Estimates from a network trained on simulations for materials that may not exist (not simulated directly):

Crystal  Space group  Functional  Result
RbGeSbO5  Pna2_1  ML-hybrid DFT (HSE06)  ε∞ 2.96
(H3O)2TeCl6  R-3  ML-hybrid DFT (HSE06)  ε∞ 3.21
Cs2LiTaSe4 (cesium lithium tantalum selenide)  Fddd  ML-DFT (r2SCAN)  ε_elec from r2SCAN 3.75
Sr2HIO6  P1  ML-DFT (r2SCAN)  ε_elec from r2SCAN 3.15
beryllium perrhenate (BeRe2O8)  C2/m  ML-DFT (r2SCAN)  ε_elec from r2SCAN 3.02
Cu2ReCl6 (copper rhenium chloride)  Pnn2  ML-hybrid DFT (HSE06)  ε∞ 4.13
InRuSbTe6  P1  ML-DFT (r2SCAN)  ε∞ 18.9
C8H5Cl2NO2S4  P-1  ML-hybrid DFT (HSE06)  ε∞ 3.55
C17H15NO3  P-1  ML-DFT (r2SCAN)  ε_elec from r2SCAN 3.05
lutetium hydroxide (Lu(OH)3)  R-3  ML-r2SCAN+U and HSE06  ε∞ 2.85
SrMgSe2 (strontium magnesium selenide)  R-3m  ML-r2SCAN+rVV10 and HSE06  ε∞ 5.21
Zn4TiO6  I-42d  ML-DFT (r2SCAN)  ε_elec from r2SCAN 4.01
cadmium aluminum selenide (CdAl2Se4)  Cccm  ML-r2SCAN and r2SCAN+rVV10  ε∞ 5.72
C4H7GdO5  Cmcm  ML-hybrid DFT (HSE06)  ε∞ 2.48
AgLiY2F8 (silver lithium yttrium fluoride)  Cmcm  ML-r2SCAN and HSE06  ε∞ 2.28
Zr2WN4 (zirconium tungsten nitride)  P-3c1  ML-hybrid DFT (HSE06)  ε∞ 12.7
Mn2LaScN6 (manganese lanthanum scandium nitride)  P1  ML-r2SCAN+U and HSE06  ε∞ 10.2
CuFe2InSe4 (copper iron indium selenide)  I-42m  ML-r2SCAN+U and PBEsol+U  ε∞ 10.0
NiZrO3 (nickel zirconium oxide)  R-3  ML-PBEsol+U  ε∞ 5.15
Sr6Sc2Ga4O15  P2/c  ML-DFT (r2SCAN)  ε_elec from r2SCAN 3.56
AlHfBO5  C2/m  ML-PBEsol+U  ε∞ 3.74
Ce3Y2Pa3TlO18  Pbam  ML-DFT (r2SCAN)  ε∞ 5.82
In3P3N8  P4_332  ML-DFT (r2SCAN)  ε_elec from r2SCAN 5.59
Sb2O2(SO3)  Aem2  ML-r2SCAN and r2SCAN+rVV10  ε∞ 4.05
Ag3VS4 (silver vanadium sulfide)  C2/c  ML-DFT (r2SCAN)  ε_elec from r2SCAN 7.05
KMnF3  P4/mbm  ML-hybrid DFT (HSE06)  ε∞ 2.16
BaMgNi2O6 (barium magnesium nickel oxide)  I4_1/a  ML-DFT (r2SCAN)  ε∞ 6.29
CP2O7  R3m  ML-hybrid DFT (HSE06)  ε∞ 2.28
Mg4Te3S  C2  ML-r2SCAN and r2SCAN+rVV10  ε∞ 4.83
Sr2ThGe4O12  P4/nbm  ML-hybrid DFT (HSE06)  ε∞ 3.19
RaSi2P2  P4_2mc  ML-r2SCAN and r2SCAN+rVV10  ε∞ 9.6
CsInS3 (cesium indium sulfide)  P2_1/c  ML-r2SCAN and r2SCAN+rVV10  ε∞ 4.07